Estimates for ideal, clean interfaces

{"compound": "Zr2InN(0001) (P63/mmc)/YCo5(0001) (P6/mmm) junction", "method": "ML-r2SCAN+rVV10", "interfacial work of separation [J m-2]": 4.66}
{"compound": "CaMg2Bi2(0001) (P-3m1)/YN(100) (Fm-3m) junction", "method": "ML-r2SCAN+rVV10", "interfacial work of separation [J m-2]": 0.92}
{"compound": "Fd-3m Pd13Te3(111) on P-3m1 Sc2C(0001)", "method": "ML-r2SCAN+rVV10", "interfacial work of separation [J m-2]": 3.7}
{"compound": "Ir(001)/Ca-terminated CaSnO3(010)", "method": "ML-r2SCAN+rVV10", "remark": "this method failed a lab check: a work of adhesion's change between two substrates", "interfacial work of separation [J m-2]": 1.37}
{"compound": "Ti(10-10) (P63/mmc)/Nb2C(100) (Pnma) junction", "method": "ML-r2SCAN+rVV10", "interfacial work of separation [J m-2]": 4.74}
{"compound": "UO3(100) (Pm-3m)/RbMnF3(100) (Pm-3m) junction", "method": "ML-r2SCAN+rVV10", "interfacial work of separation [J m-2]": 0.98}
{"compound": "MoSi2(001) (I4/mmm)/PbSb2O6(11-20) (P-31m) junction", "method": "ML-r2SCAN+rVV10", "remark": "this method failed a lab check: work of separation", "interfacial work of separation [J m-2]": 2.66}
{"compound": "Al(001)/MoN(10−11)", "method": "ML-r2SCAN+rVV10", "remark": "this method has passed no lab check, and failed one on pairs that react", "interfacial work of separation [J m-2]": 3.07}
{"compound": "Hf2Ge(112) (I4/mcm)/ZrRu(110) (Pm-3m) junction", "method": "ML-r2SCAN+rVV10", "interfacial work of separation [J m-2]": 3.49}
{"compound": "Mo3B2(100) (P4/mbm)/OsAl2(001) (I4/mmm) junction", "method": "ML-r2SCAN+rVV10", "remark": "this method failed a lab check: work of separation", "interfacial work of separation [J m-2]": 4.38}
{"compound": "P63/mmc Ti2AlC(0001) on Im-3m Mo(110)", "method": "ML-r2SCAN+rVV10", "interfacial work of separation [J m-2]": 4.89}
{"compound": "HfO2(011) (Pbca)/GaN(11-20) (P63mc) junction", "method": "ML-r2SCAN+rVV10", "interfacial work of separation [J m-2]": 1.7}
{"compound": "Pt(001)/Si-terminated RuSi(111)", "method": "ML-r2SCAN+rVV10", "remark": "this method has passed no lab check, and failed one on pairs that react", "interfacial work of separation [J m-2]": 4.57}
{"compound": "Pm-3n W(100) on Fm-3m AgBr(100)", "method": "ML-r2SCAN+rVV10", "remark": "this method failed a lab check: work of separation", "interfacial work of separation [J m-2]": 2.1}
{"compound": "Pd3Sn(100) (Pm-3m)/Li2S(111) (Fm-3m) junction", "method": "ML-r2SCAN+rVV10", "remark": "this method failed a lab check: work of separation", "interfacial work of separation [J m-2]": 1.1}
{"compound": "Ti2AlN(10-10) (P63/mmc)/RbAgO(110) (I4/mmm) junction", "method": "ML-r2SCAN+rVV10", "remark": "this method failed a lab check: work of separation", "interfacial work of separation [J m-2]": 1.14}
{"compound": "WSi2(101) (I4/mmm)/MoP2(010) (Cmc21) junction", "method": "ML-r2SCAN+rVV10", "interfacial work of separation [J m-2]": 2.03}
{"compound": "P63/mcm Ta5N6(0001) on Pm-3m LaB6(111)", "method": "ML-r2SCAN+rVV10", "interfacial work of separation [J m-2]": 2.16}
{"compound": "TaB2(0001) (P6/mmm)/FePt(001) (P4/mmm) junction", "method": "ML-r2SCAN+rVV10", "interfacial work of separation [J m-2]": 6.22}
{"compound": "RuAl(111) (Pm-3m)/XeF3(10-1) (P21/c) junction", "method": "ML-r2SCAN+rVV10", "remark": "this method failed a lab check: work of separation", "interfacial work of separation [J m-2]": 5.27}
{"compound": "Ir(110) (Fm-3m)/Cs(110) (Im-3m) junction", "method": "ML-r2SCAN+rVV10", "interfacial work of separation [J m-2]": 1.38}
{"compound": "Cu(100) (Fm-3m)/RuO2(100) (P42/mnm) junction", "method": "ML-r2SCAN+rVV10", "interfacial work of separation [J m-2]": 1.99}
{"compound": "TaSi2(0001) (P6422)/Fe3Si(100) (Fm-3m) junction", "method": "ML-r2SCAN+rVV10", "interfacial work of separation [J m-2]": 4.74}
{"compound": "TiSi2(111) (Fddd)/CsO(010) (Immm) junction", "method": "ML-r2SCAN+rVV10", "remark": "this method failed a lab check: work of separation", "interfacial work of separation [J m-2]": 1.1}